A fitted model's guesses.

At the ML-r2SCAN+rVV10 with HSE06 band edges level, 1L PbI₂ on a NbN(100) electrode (remark: this method failed a lab check) shows a Φ_Bn of 0.09 eV.
At the ML-r2SCAN+rVV10 with HSE06 band edges level, 1L α-In₂Se₃ (tetrahedral In down) on a Ru(0001) electrode (remark: this method failed a lab check) shows a Φ_Bn of 0.15 eV.